Output of a DFT surrogate for known or invented materials (not calculations).

Calculations on PtAs2 (space group Pa-3) with ML-r2SCAN meta-GGA yield a n$_{max}$ − n$_{min}$ of 0.000.
With ML-r2SCAN meta-GGA, we obtain for monoclinic ZnCa$_{3}$Ti$_{4}$O$_{12}$ (space group Pm, monoclinic) a n$_{max}$ − n$_{min}$ of 0.035.
With ML-HSE06, on the structure from r2SCAN+U, of the electrons alone, at long wavelengths, we obtain for rhombohedral NpU$_{2}$NbO$_{10}$ (space group R$\bar{3}$, rhombohedral) a n$_{max}$ − n$_{min}$ of 0.072.
With ML-HSE06 hybrid DFT, we obtain for Sr2AcGaS5 (space group Cmc21) a n$_{max}$ − n$_{min}$ of 0.072.
With ML-HSE06 hybrid DFT, we obtain for Ba2GdCu2NbO8 (space group P2/m) a n$_{max}$ − n$_{min}$ of 0.166.
With ML-r2SCAN meta-GGA, we obtain for Sm5V2As3O20 (space group R3m) a n$_{max}$ − n$_{min}$ of 0.032.
With ML-HSE06+D3, of the electrons alone, at long wavelengths, we obtain for tetragonal CuInGe$_{2}$P$_{4}$ (space group I$\bar{4}$2m, tetragonal) a n$_{max}$ − n$_{min}$ of 0.042.
Calculations on orthorhombic GaAsSe (space group Pnma, orthorhombic) with ML-r2SCAN and r2SCAN+rVV10 yield a n$_{max}$ − n$_{min}$ of 0.430.
Calculations on trigonal Tl$_{3}$V$_{2}$AsO$_{11}$ (space group P3, trigonal) with ML-r2SCAN meta-GGA yield a n$_{max}$ − n$_{min}$ of 0.108.
Calculations on orthorhombic Cd$_{4}$CoVO$_{8}$ (space group Cmmm, orthorhombic) with ML-HSE06 hybrid DFT yield a n$_{max}$ − n$_{min}$ of 0.176.
Calculations on AcHo3Se6 (space group P21/m) with ML-r2SCAN meta-GGA yield a n$_{max}$ − n$_{min}$ of 0.048.
Calculations on triclinic ZnIn$_{2}$Se$_{4}$ (space group P$\bar{1}$, triclinic) with ML-r2SCAN, of the electrons alone, at long wavelengths yield a n$_{max}$ − n$_{min}$ of 0.071.
With ML-HSE06, on the structure from r2SCAN, of the electrons alone, at long wavelengths, we obtain for orthorhombic Cu$_{2}$Mn$_{3}$O$_{8}$ (space group Pmn2$_{1}$, orthorhombic) a n$_{max}$ − n$_{min}$ of 0.323.
With ML-r2SCAN and r2SCAN+rVV10, we obtain for tetragonal Tl$_{2}$CdSiTe$_{4}$ (space group I$\bar{4}$2m, tetragonal) a n$_{max}$ − n$_{min}$ of 0.140.
Calculations on double perovskite La$_{2}$MgSnO$_{6}$ with ML-r2SCAN meta-GGA yield a n$_{max}$ − n$_{min}$ of 0.036.
With ML-HSE06 hybrid DFT, we obtain for rhombohedral K$_{4}$MgAs$_{2}$ (space group R$\bar{3}$m, rhombohedral) a n$_{max}$ − n$_{min}$ of 0.176.
Calculations on trigonal LiYMo$_{3}$O$_{8}$ (space group P3m1, trigonal) with ML-r2SCAN+U and HSE06 yield a n$_{max}$ − n$_{min}$ of 0.502.
With ML-r2SCAN, of the electrons alone, at long wavelengths, we obtain for orthorhombic LaSc$_{2}$N$_{3}$ (space group Cmc2$_{1}$, orthorhombic) a n$_{max}$ − n$_{min}$ of 0.083.
Calculations on trigonal Mg$_{2}$In$_{2}$Te$_{2}$Se$_{3}$ (space group P$\bar{3}$m1, trigonal) with ML-r2SCAN and r2SCAN+rVV10 yield a n$_{max}$ − n$_{min}$ of 0.153.
With ML-r2SCAN and r2SCAN+rVV10, we obtain for orthorhombic CsLaSiS$_{4}$ (space group P2$_{1}$2$_{1}$2$_{1}$, orthorhombic) a n$_{max}$ − n$_{min}$ of 0.191.
Calculations on trigonal LaMnSeO$_{6}$ (space group P3m1, trigonal) with ML-r2SCAN+U and HSE06 yield a n$_{max}$ − n$_{min}$ of 0.140.
Calculations on orthorhombic CaSnVO(PO$_{4}$)$_{2}$ (space group Pnma, orthorhombic) with ML-HSE06 hybrid DFT yield a n$_{max}$ − n$_{min}$ of 0.066.
With ML-HSE06 hybrid DFT, we obtain for orthorhombic SrGa$_{2}$Se$_{2}$S$_{2}$ (space group Cccm, orthorhombic) a n$_{max}$ − n$_{min}$ of 0.315.
Calculations on Ag4ZnSi2S7 (space group Cc) with ML-r2SCAN meta-GGA yield a n$_{max}$ − n$_{min}$ of 0.096.